{"compound": "Lu7Pd2Se2", "space_group": "Imm2", "method": "ML-r2SCAN", "lateral contraction ratio ν": 0.297}